ML estimates for known or invented materials (not first-principles results):

ML-r²SCAN predicts that Li3CuS8 in Pc has a shear modulus of 20.9 GPa.

ML-r2SCAN+rVV10 gives Dy4Si3S12 in P2_1/c a shear modulus of 27.2 GPa.

ML-r2SCAN+rVV10 predicts that Ca2NiGa in R3m has a shear modulus of 9.9 GPa.

ML-r²SCAN gives Ag5Li in P-62m a shear modulus of 26.7 GPa.

ML-r2SCAN+rVV10 gives CrTaO2 in P6_3/mmc a shear modulus of 110 GPa.

ML-r²SCAN predicts that Zr14IrPb in P-3m1 has a shear modulus of 37.4 GPa.

ML-r²SCAN predicts that Sc2Ti7 in P-3m1 has a shear modulus of 41.2 GPa.

ML-r²SCAN gives La7Rh4Pd in Cm a shear modulus of 14.2 GPa.

ML-r2SCAN+U predicts that CoTi2AlO6 in C2/c has a shear modulus of 73 GPa.

ML-r2SCAN+rVV10 predicts that C7Li14ClN10O6Sm in P-1 has a shear modulus of 19.6 GPa.

ML-r²SCAN gives Y7Nb8TaAs16 in P-1 a shear modulus of 69 GPa.

ML-GGA-PBEsol predicts that Ni2Pt2H in R-3m has a shear modulus of 89 GPa.